β-Al$_{1.5}$In$_{0.25}$Ga$_{0.25}$O$_3$/β-AlGaO$_3$ (substrate: β-Ga$_2$O$_3$(001)); an ML model of a dielectric-dependent hybrid+SOC (remark: this method failed a lab check); valence band discontinuity ΔE$_v$ (positive if higher in β-Al$_{1.5}$In$_{0.25}$Ga$_{0.25}$O$_3$) -0.18 eV
SrLa2Sn9 (space group P4/mmm), neutral Sr vacancy, Sr-rich; ML-r2SCAN; energy of formation 2.46 eV